LaNb4AgO12 (P-1) was studied in ML-r²SCAN, where its hole effective mass equals 9 m₀. monoclinic Ge8H16N4O2 (P21/c) was studied in ML-r2SCAN+rVV10, where its hole effective mass equals 2.6 m₀.